orthorhombic O5Sc2Ti (Cmc21)
functional: ML-r²SCANh
low-frequency dielectric constant: 17.8

orthorhombic BiRbS2 (Pna21)
functional: ML-r²SCAN
low-frequency dielectric constant: 14.2

Mg2Mn3Cu3O11 (P63mc)
functional: ML-r²SCAN+U and HSE06
low-frequency dielectric constant: 12.3

triclinic AlCa3NbO7 (P-1)
functional: ML-r²SCAN
low-frequency dielectric constant: 29.7

rhombohedral C2N2O2Ra (R3c)
functional: ML-r²SCANh
low-frequency dielectric constant: 7.9

Ra3Ge2Si2Se (Ima2)
functional: ML-r²SCAN and r²SCAN+rVV10
low-frequency dielectric constant: 15.3

corundum-type Mg4Nb2O9
functional: ML-HSE
low-frequency dielectric constant: 13.4

monoclinic GeO3Ra (C2/c)
functional: ML-r²SCANh
low-frequency dielectric constant: 8.2

tetragonal BaCaF5LuN2O2Si2 (I-4)
functional: ML-r²SCAN+U and HSE06
low-frequency dielectric constant: 13.1

monoclinic ordered SrTe0.5Se2.5 (Cm)
functional: ML-r²SCAN and r²SCAN+rVV10
low-frequency dielectric constant: 24.3

monoclinic Al4H3NaO8 (Cm)
functional: ML-r²SCAN
low-frequency dielectric constant: 9.3

tetragonal Ag2MgO4Si (I-4)
functional: ML-r²SCAN
low-frequency dielectric constant: 9.2

monoclinic FO7ScW2 (P2/c)
functional: ML-r²SCAN
low-frequency dielectric constant: 17.2

InAl2Sb3 (Cc)
functional: ML-r²SCANh
low-frequency dielectric constant: 12.2

monoclinic CH4VPO4·H2O (Pc)
functional: ML-r²SCAN+U+rVV10 and HSE06
low-frequency dielectric constant: 5.40

rhombohedral AsLaO6Sr2 (R-3)
functional: ML-r²SCAN
low-frequency dielectric constant: 22.0

monoclinic CaGe2O5 (C2/c)
functional: ML-r²SCAN
low-frequency dielectric constant: 11.7

cubic N2U (Fm-3m)
functional: ML-r²SCAN
low-frequency dielectric constant: 70

MgHg3O4 (C2/m)
functional: ML-r²SCAN and HSE06
low-frequency dielectric constant: 10.0

monoclinic NdSe10Sn2TlZr2 (Cc)
functional: ML-r²SCAN and r²SCAN+rVV10
low-frequency dielectric constant: 18.9

triclinic GeMgO3Zn (P-1)
functional: ML-r²SCANh
low-frequency dielectric constant: 9.1

Ba3In5Se5Br6Cl (P1)
functional: ML-r²SCAN
low-frequency dielectric constant: 13.6

orthorhombic BCaFN2Sr (Pnma)
functional: ML-r²SCAN
low-frequency dielectric constant: 10.4

tetragonal Ag2Gd3O20VW4 (I-4)
functional: ML-r²SCAN, with HSE06's ε∞
low-frequency dielectric constant: 13.7

orthorhombic Ga2HgTe4 (P212121)
functional: ML-HSEsol
low-frequency dielectric constant: 13.4

tetragonal BF4Na (P4/nmm)
functional: ML-r²SCAN
low-frequency dielectric constant: 4.80

orthorhombic BiCa2InO5 (Cmc21)
functional: ML-r²SCAN
low-frequency dielectric constant: 26.8

orthorhombic AlMg2NaS4 (Pmn21)
functional: ML-r²SCAN and r²SCAN+rVV10
low-frequency dielectric constant: 6.19

hexagonal Ba3Hf3O13Si2 (P-62m)
functional: ML-r²SCAN
low-frequency dielectric constant: 15.9

orthorhombic GeMg2O4 (Pbam)
functional: ML-r²SCAN+U and HSE06
low-frequency dielectric constant: 11.2

orthorhombic CdS2 (Fddd)
functional: ML-r²SCAN+rVV10
low-frequency dielectric constant: 12.9

hexagonal AlCrGeNiO6 (P63)
functional: ML-r²SCAN+U and HSE06
low-frequency dielectric constant: 9.3